| compound | theory | remark | unrelaxed work of separation [J/m²] |
|---|---|---|---|
| amorphous hafnium oxide covered by W3Y | ML-DFT-r2SCAN | a learned potential made the glass | 3.24 |
| amorphous alumina covered by largely disordered Y3Mg | ML-DFT-r2SCAN | a learned potential made the glass | 4.14 |
| amorphous silica covered by Au3Lu | ML-DFT-r2SCAN | a learned potential made the glass | 0.76 |
| amorphous zirconia covered by crystalline tantalum nitride | ML-DFT-r2SCAN | a learned potential made the glass | 1.39 |
| GaZr on amorphous HfSiO4 | ML-DFT-r2SCAN | a learned potential made the glass | 1.47 |
| amorphous silica covered by Ti3Pb | ML-DFT-r2SCAN | a learned potential made the glass | 0.74 |
| amorphous silica covered by Ru3Au | ML-DFT-r2SCAN | a learned potential made the glass | 0.25 |
| V3Tl on amorphous HfO2 with 4.5 O/nm² between them | ML-DFT-r2SCAN | a learned potential made the glass | 2.54 |
| amorphous silica covered by AuPt | ML-DFT-r2SCAN | a learned potential made the glass | 0.18 |
| amorphous hafnium oxide covered by crystalline Tc3W | ML-DFT-r2SCAN | a learned potential made the glass | 2.43 |
| amorphous zirconia covered by crystalline Co3Ti, interfacial oxygen 2 nm⁻² | ML-DFT-r2SCAN | a learned potential made the glass | 3.67 |
| LaCu on amorphous SiO2 | ML-DFT-r2SCAN | a learned potential made the glass | 2.52 |
| amorphous zirconia covered by Zr3Pb | ML-DFT-r2SCAN | a learned potential made the glass | 2.89 |
| amorphous hafnium oxide covered by Sb3Pb | ML-DFT-r2SCAN | a learned potential made the glass | 0.26 |
| amorphous hafnium oxide covered by Pt3Lu, interfacial oxygen 4.5 nm⁻² | ML-DFT-r2SCAN | a learned potential made the glass | 3.70 |
| amorphous zirconia covered by largely disordered Zr3Ti | ML-DFT-r2SCAN | a learned potential made the glass | 4.60 |
| crystalline PtZn on amorphous HfO2 with 2 O/nm² between them | ML-DFT-r2SCAN | a learned potential made the glass | 2.36 |
| amorphous hafnium oxide covered by largely disordered Y3Tl | ML-DFT-r2SCAN | a learned potential made the glass | 3.98 |
| crystalline Tc on amorphous ZrO2 | ML-DFT-r2SCAN | a learned potential made the glass | 2.41 |
| RuTa on amorphous HfO2 | ML-DFT-r2SCAN | a learned potential made the glass | 3.06 |
| amorphous silica covered by crystalline AgTi | ML-DFT-r2SCAN | a learned potential made the glass | 1.51 |
| amorphous hafnium oxide covered by crystalline Cd3ZrC4 | ML-DFT-r2SCAN | a learned potential made the glass | 1.51 |
| amorphous alumina covered by largely disordered niobium trialuminide | ML-DFT-r2SCAN | a learned potential made the glass | 1.82 |
| amorphous zirconia covered by HfSn | ML-DFT-r2SCAN | a learned potential made the glass | 2.08 |